Surrogate-model predictions

HfZrO₄ (HZO) in #7, Nᵢ–N_O center, modeled as an ordered alloy | ML-estimated hybrid DFT (HSE06) | E_bind for (N_O–Nᵢ)⁺⁵ from N_O⁺³ + Nᵢ⁺² (> 0 is attractive) 0.43 eV
2H-tungsten diselenide, V_Se–B_W center | estimated hybrid DFT (HSE06) (remark: shallow levels aren't counted) | transition level ε(+1/0) measured from the VBM 0 eV
α-alumina, Niᵢ–Ga_Al center | ML-estimated hybrid DFT (HSE06) (remark: shallow levels aren't counted) | transition level ε(+3/+2) measured from the VBM 0.8 eV
zinc-blende SiGe, Hᵢ–Na_Ge center, modeled as an ordered alloy | ML-predicted hybrid DFT (HSE06) | E_bind for (Na_Ge–Hᵢ)⁻² from Na_Ge⁻¹ + Hᵢ⁻¹ (> 0 is attractive) 0.96 eV
monoclinic hafnium oxide, Ni_Hf–Ba_Hf center | estimated hybrid DFT (HSE06) (remark: shallow levels aren't counted) | transition level ε(−1/−2) measured down from the CBM 3.84 eV
zinc-blende GaSb in F-43m, In on Ga's site next to Y on Ga's site | ML-hybrid DFT (HSE06) | E_bind for EF at midgap (> 0 is attractive) -0.03 eV
wurtzite gallium nitride in #186, Oᵢ–S_N center | estimated hybrid DFT (HSE06) | E_bind for neutral pair from neutral constituents (> 0 is attractive) 0.73 eV
bixbyite In2O3 in Ia-3, C on In's site next to I on O's site | ML-estimated hybrid DFT (HSE06) | E_bind for EF at midgap (> 0 is attractive) 1 eV
cubic yttrium oxide, Te_O–C_O center | ML-estimated hybrid DFT (HSE06) (remark: shallow levels aren't counted) | transition level ε(+6/+4) measured from the VBM 2.14 eV
MgO in Fm-3m, Co migration by the interstitial mechanism, rock-salt, charge +3 | ML-predicted hybrid DFT (HSE06) | migration barrier 0.95 eV
B3 aluminum arsenide, Fᵢ–Sc_Al center | surrogate hybrid DFT (HSE06) (remark: shallow levels aren't counted) | transition level ε(+1/−1) measured from the VBM 0.55 eV
rutile titanium dioxide in #136, Fᵢ–Mg_Ti center | surrogate hybrid DFT (HSE06) (remark: shallow levels aren't counted) | transition level ε(−2/−3) measured from the VBM 0.87 eV
diamond (carbon), Naᵢ–K_C center | ML-predicted hybrid DFT (HSE06) | E_bind for EF at the CBM (> 0 is attractive) 4.18 eV
ZnTe (zinc telluride) in #216, Naᵢ–Feᵢ center | estimated hybrid DFT (HSE06) | E_bind for neutral pair from neutral constituents (> 0 is attractive) 0.16 eV
zinc-blende gallium arsenide in #216, Zn_Ga–Ta_Ga center | surrogate hybrid DFT (HSE06) | E_bind for neutral pair from neutral constituents (> 0 is attractive) 1.29 eV
InGaAs₂ in #115, interstitial Lu diffusion, ordered zinc-blende, charge state +3 | ML-hybrid DFT (HSE06) | migration barrier 1.53 eV